Surrogate-model predictions

## beta-gallium(III) oxide in C2/m, niobium-vacancy pair (NbGa–VO)
estimated HSE06 results
remark: shallow levels aren't counted
(2+/+) CTL above the VBM: 2.63 eV

## rhombohedral LAO, tantalum-oxygen pair (Ta(Al)–O(i))
ML-HSE06 results
remark: shallow levels aren't counted
(-/2-) CTL above the VBM: 5.14 eV

## diamond cubic silicon, sulfur-lithium pair (S(Si)–Li(i))
surrogate HSE06 results
remark: shallow levels aren't counted
(+/0) CTL above the VBM: 1.05 eV

## hexagonal boron nitride, iron-indium pair (FeB–InB)
ML-HSE06 results
remark: shallow levels aren't counted
(-/2-) CTL above the VBM: 5.44 eV